Estimates from a network trained on simulations for real and hypothetical materials.

ML-r2SCAN+rVV10 gives monoclinic RbGaTe$_2$ (space group C2/c) a bulk modulus of 17.5 GPa. ML-r2SCAN+rVV10 predicts that amorphous zinc yttrium oxide (Y/(Zn+Y) = 0.25) (remark: a learned potential made the glass) has a density of 5.44 g/cm³. ML-r2SCAN gives the (211) surface plane of tetragonal Ba$_3$SnO$_5$ (space group I4/mcm) (from the bulk band edges) an ionization potential of 2.98 eV. ML-HSE06 + spin-orbit coupling gives Zn0.4375Mg0.5625S/Al0.8125Ga0.1875As on GaAs0.75P0.25(110) (remark: this method failed a lab check) a hole barrier from the first layer into the second of -1.90 eV.